# Learned estimates of DFT results for real and hypothetical materials (not first-principles results)

crystal; symmetry; system; theory; remark; result
Cu7Sn6Bi3; R-3m; neutral Sn vacancy (V_Sn), Sn-rich; ML-r2SCAN meta-GGA; -; defect formation energy 0.6 eV
Pu3AlI3N3F; R-3m; -; ML-HSE06 hybrid DFT; -; estimated electronic band gap 0.0 eV
Zr5O2N5; C2/m; -; ML-r2SCAN meta-GGA; -; plasma frequency 2.7 eV
Cmcm CrB(010) on I41/amd ZrSiO4(100); -; -; ML-r2SCAN+rVV10; this method failed a lab check; work of separation W_sep 1.6 J m-2
Mg17Hg12(100) slab; I-43m; -; ML-r2SCAN meta-GGA; -; electron work function 3.9 eV
Sr21Nd6O26(110) slab; I4/mmm; -; ML-r2SCAN meta-GGA; -; electron work function 2.8 eV
MoNb/HfO2; -; -; ML-r2SCAN meta-GGA; a learned potential made the glass; work of separation with slabs frozen at the interface geometry 2.8 J m-2
Y2Bi2Pd5Au5; Cmcm; -; ML-r2SCAN meta-GGA; -; room-temperature resistivity 33 μΩ cm